Estimates, from a fitted model

For each compound: ML-estimated energy of formation [eV atom⁻¹]; ML-estimated Debye temperature [K]; ML-estimated modulus of compression [gigapascals]; ML-estimated Young's modulus [GPa]
HfPt2 is -1.07, 243, 209, 195
ZrCu2 is -0.17, 307, 123, 119
LiNiO is -1.38, 464, 95, 123
Ti5Pb3 is -0.27, 224, 94, 96
MnAl2Cu is -0.23, 467, 115, 171
AsCuF7 is -2.09, 223, 13.7, 26.2
CsAuBr4 is -0.88, 97.2, 10.7, 12.3
ScMg3 is -0.10, 414, 46.7, 68